Machine-learning estimates for materials that may not exist (not simulated directly):

When Sr₁₁As₄N₆ (P4/nbm) is calculated with ML-DFT-r2SCAN, the bulk modulus of elasticity is 49 GPa. When Ga₂Pd₂Sc (Pmmn) is calculated with ML-DFT-r2SCAN, the bulk modulus of elasticity is 121 GPa. We ran ML-DFT-r2SCAN on InCd₂HgS₄ (I4̄2m) and found that its bulk modulus of elasticity is 55 GPa. We ran ML-DFT-r2SCAN on AlPt₃Ir (Cmcm) and found that its bulk modulus of elasticity is 259 GPa. We ran ML-DFT-r2SCAN on V2Os3 (I4/mmm) and found that its bulk modulus of elasticity is 316 GPa. We ran ML-DFT-r2SCAN on AgPt₂Mg₈ (Cm) and found that its bulk modulus of elasticity is 63 GPa. We ran ML-r2SCAN+U on MnVTlO6 (P42nm) and found that its bulk modulus of elasticity is 197 GPa. When Nb₂GaSi₂ (P4/mbm) is calculated with ML-DFT-r2SCAN, the bulk modulus of elasticity is 168 GPa. We ran ML-DFT-r2SCAN on Bi₂Ag₂Th₅Y₅ (P3m1) and found that its bulk modulus of elasticity is 58 GPa. We ran ML-DFT-r2SCAN on Ga₃Rh₄Co (Pmmm) and found that its bulk modulus of elasticity is 214 GPa. We ran ML-r2SCAN+rVV10 on MgHg4Se5 (P3m1) and found that its bulk modulus of elasticity is 53 GPa. We ran ML-DFT-r2SCAN on Pt₇IrIn₃₂ (P6̄m2) and found that its bulk modulus of elasticity is 73 GPa. We ran ML-DFT-r2SCAN on PdCrGe (P6̄2m) and found that its bulk modulus of elasticity is 131 GPa. We ran ML-DFT-r2SCAN on In₂PtY (Cmcm) and found that its bulk modulus of elasticity is 102 GPa. We ran ML-DFT-r2SCAN on Ag₂Pd₅Sc (I4̄) and found that its bulk modulus of elasticity is 147 GPa. We ran ML-DFT-r2SCAN on Al₈V₃Sr (R3m) and found that its bulk modulus of elasticity is 92 GPa.